Rough figures, taken from calculations and perturbed at random.

In the case of the P_C–P_Si pair in 4H-SiC, the binding energy (positive if they attract) (Fermi level at mid-gap) from approximate HSE06 is -0.3 eV.
Approximate r²SCAN | the Al_Si–P_C pair in 4H-SiC | binding energy (positive if they attract) (Al_Si(-1) + P_C(+1) → Al_Si–P_C(0)) | 0.33 eV
The binding energy (positive if they attract) (v_As(+1) + v_Ga(-1) → v_As–v_Ga(0)) that approximate r²SCAN assigns to the V_As–V_Ga pair in CuAu-type In0.5Ga0.5As (ordered alloy) (remark: v_Ga can rearrange into a lower defect) is 1.4 eV.
The approximate r²SCAN result for the binding energy (positive if they attract) (C_B(+1) + H_i(+1) → C_B–H_i(+2)) of C on B's site next to interstitial H in h-BN (P63/mmc) is -1.01 eV.
Within approximate HSE06, the binding energy (positive if they attract) (Fermi level at the host's own trapped hole's level) for Ge on In's site next to Sn on In's site in bixbyite In2O3 (Ia-3) comes to -0.2 eV.
Note on the F_O–Fe_Ga pair in monoclinic Ga2O3: binding energy (positive if they attract) (F_O(+1) + Fe_Ga(+1) → F_O–Fe_Ga(+2)) with approximate PBE0 is -0.14 eV.
For the P_Si–C_i pair in 4H-SiC (P63mc), the binding energy (positive if they attract) (P_Si(+1) + C_i(+1) → P_Si–C_i(+2)) at the approximate HSE06 level of theory is about -0.42 eV.
The binding energy (positive if they attract) (C_O(+2) + Ti_Hf(0) → C_O–Ti_Hf(+2)) that approximate r²SCAN assigns to the C_O–Ti_Hf pair in ordered Hf0.5Zr0.5O2 (Pc, ordered alloy) is about 1.0 eV.
We report the approximate PBE0 binding energy (positive if they attract) (C_O(+4) + F_O(+1) → C_O–F_O(+5)) for C on O's site next to F on O's site in monoclinic ZrO2 (P21/c) (remark: the host may rearrange around C_O(+4)) as about -0.28 eV.
Here the binding energy (positive if they attract) (F_O(0) + v_O(0) → F_O–v_O(0)) for the F_O–V_O pair in low quartz (SiO2) (remark: the host may rearrange around F_O(0)) is given by approximate HSE06 as 0.73 eV.
Turning to the Ge_C–Sn_C pair in cubic diamond (C) (remark: Ge_C–Sn_C(0) may not be converged), the approximate HSE06 binding energy (positive if they attract) (Fermi level at mid-gap) amounts to about -3.36 eV.
Here the binding energy (positive if they attract) (F_O(+1) + Sc_Mg(0) → F_O–Sc_Mg(+1)) for F on O's site next to Sc on Mg's site in MgO (Fm-3m) is given by approximate r²SCAN as about 0.4 eV.
Approximate HSE06 predicts the binding energy (positive if they attract) (Ca_Ga(0) + P_N(0) → Ca_Ga–P_N(0)) for the Ca_Ga–P_N pair in hexagonal GaN (remark: Ca_Ga–P_N can rearrange into a lower defect) to be 0.0 eV.
